1. MgSbBS4 (P2_1, no. 4): ML-r²SCAN+rVV10 and r²SCAN largest longitudinal e 0.26 C/m²
2. MgMo2O6 (Pmn2_1, no. 31): ML-r²SCAN+U and HSE06 largest longitudinal e 3.07 C/m²
3. LiCrTe2 (R3m): ML-r²SCAN and PBEsol+U largest longitudinal e 0.27 C/m²
4. MgAl4As4S (P1, no. 1): ML-r²SCAN+rVV10 and r²SCAN largest longitudinal e 0.12 C/m²
5. Pr3Ge2O7Cl3 (P2_1, no. 4): ML-r2SCAN meta-GGA largest longitudinal e 0.59 C/m²
6. CaSrMgWO6 (F-43m): ML-r2SCAN meta-GGA largest longitudinal e 0.67 C/m²
7. GeTa2O6 (Cc, no. 9): ML-r2SCAN meta-GGA largest longitudinal e 1.22 C/m²
8. MgCdZn2Se4 (I-42m): ML-r²SCAN+rVV10 and r²SCAN largest longitudinal e 0.17 C/m²
9. Cs2I2 (P-62m): ML-r2SCAN meta-GGA largest longitudinal e 0.10 C/m²
10. SrGeSi3O9 (P-6c2, no. 188): ML-r2SCAN meta-GGA largest longitudinal e 0.06 C/m²
11. Ga6Bi5B9S30 (P1, no. 1): ML-r²SCAN+rVV10 and r²SCAN largest longitudinal e 0.50 C/m²
12. La4O4S3 (Amm2, no. 38): ML-r2SCAN meta-GGA largest longitudinal e 0.42 C/m²
13. Mg2Zn3Te4S (P3, no. 143): ML-r2SCAN meta-GGA largest longitudinal e 0.14 C/m²
14. TiVO4 (I4_1md, no. 109): ML-PBEsol+U largest longitudinal e 2.07 C/m²
15. LiIn5S8 (F-43m): ML-r2SCAN meta-GGA largest longitudinal e 0.09 C/m²
16. Ni(BrO3)2 (P2_1, no. 4): ML-r²SCAN and HSE06 largest longitudinal e 0.62 C/m²
17. CaAlSi5O2N7 (P1): ML-r2SCAN meta-GGA largest longitudinal e 1.71 C/m²
18. Ba3In8Al6Si6O35F2 (C2, no. 5): ML-r2SCAN meta-GGA largest longitudinal e 0.46 C/m²
19. Cu3TaSe3S (R3m, no. 160): ML-r2SCAN meta-GGA largest longitudinal e 0.15 C/m²
20. ZnBi2Se2S2 (Ama2, no. 40): ML-r2SCAN meta-GGA largest longitudinal e 1.00 C/m²
21. Pb8In15GaO40 (Cm): ML-r2SCAN meta-GGA largest longitudinal e 0.35 C/m²
22. K2Se2 (P-62m, no. 189): ML-r²SCAN+rVV10 and r²SCAN largest longitudinal e 0.03 C/m²
23. PoSnO4 (I-4m2, no. 119): ML-r2SCAN meta-GGA largest longitudinal e 0.49 C/m²
24. NbZn2Cu3Te4S2 (Pc, no. 7): ML-r2SCAN meta-GGA largest longitudinal e 0.15 C/m²